Surrogate-model predictions

| formula | theory | remark | W_sep [J/m^2] |
|---|---|---|---|
| tungsten diboride (0001) with a cadmium(10-11) overlayer | ML-r²SCAN+rVV10 | - | 3.03 |
| magnesium orthogermanate (110) with a gold(110) overlayer | ML-r²SCAN+rVV10 | this method failed a lab check: work of separation | 1.37 |
| Pnma Sr2Ge(100) on R-3 NiTiO3(10-11) | ML-r²SCAN+rVV10 | - | 1.93 |
| Pm-3m TmAu(110) on Pnma Ni2Ge(100) | ML-r²SCAN+rVV10 | - | 2.8 |
| BaAg5(11-21) with a Ni3Ge(100) overlayer | ML-r²SCAN+rVV10 | - | 2.77 |
| yttrium dodecaboride (110) with a molybdenum disilicide (001) overlayer | ML-r²SCAN+rVV10 | - | 3.05 |
| Pm-3m Sc3InN(100) on Pm-3m AuZn(110) | ML-r²SCAN+rVV10 | - | 2.9 |
| gold(111) with a niobium monoxide (100) overlayer | ML-r²SCAN+rVV10 | - | 3.11 |
| KPrTe2(0001) with a titanium hydride (101) overlayer | ML-r²SCAN+rVV10 | this method failed a lab check: work of separation | 0.28 |
| iridium(111)/rhodium silicide (110) (FeSi type) interface | ML-r²SCAN+rVV10 | this method has passed no lab check, and failed one on pairs that react | 3.89 |
| lithium(100) with a discandium carbide (0001) overlayer | ML-r²SCAN+rVV10 | - | 1.36 |
| copper dialuminide (101) with a bismuth(0001) overlayer | ML-r²SCAN+rVV10 | - | 0.76 |
| P6/mmm LaCu2(0001) on P-3m1 Sb2Te(0001) | ML-r²SCAN+rVV10 | - | 1.75 |
| orthorhombic bismuth vanadate (010) with a scandium monosulfide (100) overlayer | ML-r²SCAN+rVV10 | this method failed a lab check: work of separation | 1.66 |
| Fd-3m YNi2(100) on Pm-3m FeNi3(110) | ML-r²SCAN+rVV10 | - | 3.82 |
| Pm-3m TiIr3(111) on Fm-3m BaO(100) | ML-r²SCAN+rVV10 | this method failed a lab check: work of separation | 1.2 |
| CaMg2Bi2(0001) with a PrMg(111) overlayer | ML-r²SCAN+rVV10 | this method failed a lab check: work of separation | 1.42 |
| I4/mmm HfH2(101) on Pnma NaMgF3(010) | ML-r²SCAN+rVV10 | this method failed a lab check: work of separation | 0.69 |
| strontium(001)/B-terminated niobium diboride (0001) (aluminium diboride type) interface | ML-r²SCAN+rVV10 | this method has passed no lab check, and failed one on pairs that react | 2.59 |
| hexagonal gallium nitride (10-10) with a MgPd(100) overlayer | ML-r²SCAN+rVV10 | this method failed a lab check: work of separation | 2.07 |
| HoMg(100) with a niobium ditelluride (20-1) overlayer | ML-r²SCAN+rVV10 | - | 2.01 |
| potassium magnesium fluoride (100) with a cobalt(II,III) oxide (100) overlayer | ML-r²SCAN+rVV10 | - | 1.33 |
| barium calcium tungstate (001) with a Co2MnGa(100) overlayer | ML-r²SCAN+rVV10 | this method failed a lab check: work of separation | 2.21 |
| AgMg(110) on Li2SiO3(100) (lithium metasilicate structure) | ML-r²SCAN+rVV10 | this method failed a lab check: a work of adhesion's change between two substrates | 0.45 |
| copper germanide (001) with a gold(111) overlayer | ML-r²SCAN+rVV10 | - | 2.38 |
| lead(111)/PtCoO2(01−12) (delafossite type) interface | ML-r²SCAN+rVV10 | this method has passed no lab check, and failed one on pairs that react | 1.32 |
| hafnium(0001) with an AuSn4(110) overlayer | ML-r²SCAN+rVV10 | - | 2.99 |
| barium orthoplumbate (001) with a Ba2ZrO4(001) overlayer | ML-r²SCAN+rVV10 | - | 1.58 |
| rubidium iodate (11-20) with a HfRu(100) overlayer | ML-r²SCAN+rVV10 | this method failed a lab check: work of separation | 6.06 |
| t-HfO2(101) with an yttrium phosphate (100) overlayer | ML-r²SCAN+rVV10 | - | 1.71 |
| yttrium antimonide (100) with a niobium arsenide (101) overlayer | ML-r²SCAN+rVV10 | - | 1.36 |
| PtSn2(111) with a Co2MnSi(110) overlayer | ML-r²SCAN+rVV10 | - | 2.06 |